crystal & space group & case & method & remark & result \\
\hline
NiAl10O16 & R3m, no. 160 & Al_{Ni} center & ML-r2SCAN with HSE06 band edges & further charges may be stable & transition level ε(+/0) measured from the VBM 4.51 eV \\
amorphous 46.2Al2O3–42.5Y2O3–11.3HfO2 (mol%) & - & - & ML-r2SCAN meta-GGA & a learned potential made the glass & predicted bandgap with tail states 4.22 eV \\
SnS & I4/mmm, no. 139 & V_{Sn} center & ML-HSE06 hybrid DFT & further charges may be stable & transition level ε(0/−) measured from the VBM 0.01 eV \\
YCu2 on CdS(10-10) & - & - & ML-r2SCAN with HSE06 band edges & this method failed a lab check & barrier height Φ_Bn -0.10 eV \\
Mg5TaTiCr2Pd9 & P4/mmm, no. 123 & - & ML-r2SCAN meta-GGA & - & ΔH_f -0.53 eV atom⁻¹ \\
amorphous 30.6SiO2–30.6BaO–29.5ZrO2–9.3Al2O3 (mol%) & - & - & ML-r2SCAN+rVV10 & a learned potential made the glass & Young's modulus 71 GPa \\
SrHfTeO6 & P-31c, no. 163 & - & ML-HSE06 hybrid DFT & - & predicted VBM–CBM gap 4.89 eV \\
FeP2 & Pnnm, no. 58 & O_{P} center, in the growth regime where the defect forms most readily & ML-r2SCAN with HSE06 band edges & further charges may be stable & formation energy for E_F in the middle of the band gap 2.57 eV \\
Os(0001) coating on CaCO3(10−14) & - & - & ML-r2SCAN+rVV10 with HSE06 band edges & - & barrier height Φ_Bn 3.86 eV \\
Zn2Sc2O5 & P2_1, no. 4 & (10-1) surface plane & ML-r2SCAN meta-GGA & - & surface energy σ 1.13 J m-2 \\
Rh2P on AlN(0001) & - & - & ML-r2SCAN with HSE06 band edges & this method failed a lab check & barrier height Φ_Bn 2.23 eV \\
YZrAl4Fe2Pd4 & R-3m, no. 166 & - & ML-r2SCAN meta-GGA & - & Drude plasma frequency 2.60 eV \\
V2AlC(0001) [P6_3/mmc]/AlGaN2(100) [Pmc2_1] [wurtzite (11-20)] interface & - & - & ML-r2SCAN+rVV10 & this method failed a lab check & ideal work of separation (W_sep) 3.44 J m-2 \\
Hf7ZrSi4Ge12 & P4/m, no. 83 & (310) surface plane & ML-r2SCAN meta-GGA & - & surface energy σ 1.36 J m-2 \\
W & Pm-3n & dilute Zr solute & ML-r2SCAN meta-GGA & - & heat of solution with respect to the pure elemental solute 0.54 eV \\
a-Sb21B23Sn24Se32 & - & - & ML-r2SCAN with HSE06's shift & a learned potential made the glass; this method failed a lab check & predicted E_Tauc 0.69 eV \\